However they are worded, all statements below give machine-learned estimates of the named method's results, not calculations or measurements. Some random noise has been added.

At the ML-estimated r2SCAN+rVV10 level, the relaxed adhesion energy (work per area to split the interface, minimized over which surface keeps the impurity) for a film of Au(001) on Hf-ended orthorhombic perovskite-type SrHfO3(101) with 3.0 H atoms per square nanometre at the interface (remark: this method failed a lab check: a work of adhesion's change between two substrates) is 1.0 J/m2.
Evaluating the pairing energy (isolated neutral defects minus neutral pair, positive if bound) for a single Zr interstitial in the first coordination shell of substitutional F on the P site in zinc-blende GaP with ML-estimated HSE06 gives 1.8 eV.
With ML-estimated r2SCAN, the interfacial segregation energy (energy at the preferred interface site, taking the semiconductor interior as zero) for an interstitial O atom at the boundary between Si(111) and a film of LaGe (remark: an idealized interface) is -1.4 eV.
The table lists the ML-estimated r2SCAN segregation energy (dopant energy at the best interface site minus that inside the semiconductor) for the Ta_i defect placed at the YGa2-on-SiGe(110) interface (remark: an idealized interface) as -1.3 eV.
With the ML-estimated HSE06 functional, the pair binding energy (energy of the isolated neutral defects minus that of the neutral pair) for Cr at an interstitial site next to the F interstitial in SiGe works out to 0.74 eV.
The ML-estimated r2SCAN value of the separation energy per unit area (after relaxation, impurity kept on the side that minimizes the energy) for Cu(111) deposited over 0.54 ML of O on B-ended NbB2(0001) (aluminium diboride structure) (remark: not checked against measurements) is about 1.11 J/m².
ML-estimated r2SCAN+rVV10 | Ni(001)/Pd-ended PdCoO2(0001) (delafossite structure) with 2.1e14 O atoms per square centimetre between film and substrate (remark: this method has passed no lab check, and failed one on pairs that react) | film-substrate work of separation (including relaxation, with the impurity remaining on the surface where it is more stable) | 4.3 J/m²
For Cu(001) on V-ended V2AlC(0001) (211 MAX structure) with 0.19 ML of N where the two meet (remark: not checked against measurements), ML-estimated r2SCAN gives the relaxed separation work as about 3.12 J/m².
The ML-estimated r2SCAN result for the work of separation (relaxed separated slabs minus the joined interface, per unit area, with the impurity on its preferred side) of the Pt(111)/Ga-ended 211 MAX-type Ti2GaC(0001) interface after the addition of 1.4e15 Si atoms per square centimetre (remark: not checked against measurements) is 1.6 J/m2.
ML-estimated HSE06 neutral-pair binding energy for a single Sc atom replacing Si and the Ti_Si substitutional defect on neighbouring sites in silicon: 2.3 eV.
Our ML-estimated HSE06 estimate of the total neutral-cluster binding energy for a cluster of two P and one As substituted next to a vacancy in germanium is 4.11 eV.
